# ML estimates for known or invented materials (not calculations)

Calculations on Nd2Zn6Sn3 (P-62m, no. 189) with ML-r2SCAN yield a plasma frequency of 2.00 eV.
With ML-r2SCAN, we obtain for Ca4PtGe8 (Pmm2) a plasma frequency of 4.33 eV.
Calculations on Sc6CCd2Se3 (Cmce, no. 64) with ML-r2SCAN yield a plasma frequency of 2.25 eV.
Calculations on Pr8Cu12Rh3Au (Fddd, no. 70) with ML-r2SCAN yield a plasma frequency of 2.53 eV.
With ML-r2SCAN, we obtain for Ta4TlGeC2 (P-6m2) a plasma energy in r2SCAN of 4.56 eV.
Calculations on Cr2SbPdSe7 (P1, no. 1) with ML-r2SCAN yield a plasma frequency of 1.39 eV.
Calculations on SrAg5Ga7 (Imm2, no. 44) with ML-r2SCAN yield a plasma frequency of 4.95 eV.
With ML-r2SCAN, we obtain for Sc2Rh3PtAs4 (Fd-3m, no. 227) a plasma frequency of 3.08 eV.
Calculations on CaZn12Cu2Rh2 (Im-3) with ML-r2SCAN yield a plasma frequency of 4.29 eV.
Calculations on Nd2Ni12P7 (P-6, no. 174) with ML-r2SCAN yield a plasma frequency of 1.96 eV.
Calculations on Co3Ga22 (C2/m, no. 12) with ML-r2SCAN yield a plasma frequency of 3.66 eV.
With ML-r2SCAN, we obtain for ScAg8Ga2 (C2/m) a plasma frequency of 4.47 eV.